Estimates, from a fitted model

Columns: ML-estimated band gap [electron volts]; ML-estimated modulus of elasticity [GPa]; ML-estimated bulk modulus B [GPa]
Tb4Se3O4 = 1.82 100 93
Ag2ZnGeTe4 = 0.80 45 42.5
Cs5Cu2As3Se9 = 1.41 21 16.5
InTl1.75B5.175Sb0.575Se11 = 1.91 30 23.8
Cs3CdI5 (I4/mcm) = 3.98 13 9.8
Gd2O2.88S0.12 = 5.14 160 133
NaCr5Se8 (C2/m) = 0.80 73 62
BaGa0.98Al0.02FeO3F2 = 2.55 110 93
Cs2Ge2PdS6 = 2.09 23 17.0
Ba2Ti4S9F2 = 1.17 73 53
CdHf0.96Sn0.04O3 = 4.24 190 172
FeAgSe1.97Sb0.03 = 0.34 36 42.9
VHoS4 = 1.51 60 61
Ba0.4Ca1.6CdAs2 = 1.27 76 48.4
K3Sb2Br9 = 2.48 17 13.7
Cs2Pt0.96Pd0.04I6 = 1.24 16 13.4
CoGeP = 0.36 240 148
ZnAgP (I-4c2) = 0.83 100 82
P3Ir2 = 1.09 330 233
Li2Ti0.95Zr0.05TeO6 = 3.59 190 113
BaTiW2O9 (P21) = 3.15 120 79
NaZnAgS2 (P-3m1) = 2.37 53 44.8
H4SiBrO = 5.85 13 9.3
LiBe0.5Cd0.5P = 2.04 120 61
Li2Ce6O13 = 3.23 150 136
Ho6Mo10S39 = 1.65 44 32.6
Cs3Nd2Cl9 = 6.39 23 18.1
Ba2InAsO6 = 3.04 200 147
ordered Zn0.5Cd1.5SeCl2 = 2.85 35 33.5
Ba2.63Ho1.37Bi3 = 0.12 50 35.4
V4Na2O11 = 1.22 79 56
Cs4BiAs3Se6.44S0.56 = 1.15 22 16.4